To the reader: each result here is what a machine-learned model estimates the named functional would give, not a calculation or measurement. Some random noise has been added.

For an extra O atom between lattice sites added to a vacancy decorated with four Mg on adjacent substitutional sites in silicon, we find the ML-HSE06 attachment energy (one extra neutral interstitial joining a neutral cluster, positive if bound) to be 4.1 eV.
The ML-HSE06 value of the neutral complex binding energy for the Hf interstitial immediately neighbouring substitutional P in Si is 0.71 eV.
Here the neutral-state binding energy for the nearest-neighbour configuration of the Br-on-Si substitution and a single As atom replacing Si in SiGe, ordered as zinc blende (the real alloy is random) is given by ML-HSE06 as about 1.0 eV.
At the ML-HSE06 level, the capture energy (drop in energy on adding one neutral interstitial to the neutral cluster) for the complex formed when interstitial Ni joins a vacant site bordered by two Sb in substitutional positions in Ge is 2.8 eV.
The table lists the ML-HSE06 pairing energy (isolated neutral defects minus neutral pair, positive if bound) for Ca on the Ge sublattice adjacent to Co occupying one Ge site in SiGe, ordered as zinc blende (the real alloy is random) as 0.55 eV.
We consider an interstitial H atom and a substitutional Te atom in adjacent positions in the silicon lattice, for which the ML-HSE06 binding energy (neutral pair relative to its separate neutral parts, positive if bound) is 0.4 eV.
Note on substitutional vanadium on the Ge site and a single Cu interstitial on neighbouring sites in SiGe: pair binding strength (energy by which the neutral pair lies below its separate neutral constituents) with ML-HSE06 is 1.60 eV.
This section concerns a complex of Cr substituting for Ge and interstitial Co at nearest-neighbour separation in SiGe, ordered as zinc blende (the real alloy is random) (remark: all defects neutral), whose pairwise binding energy in ML-HSE06 is 1.7 eV.
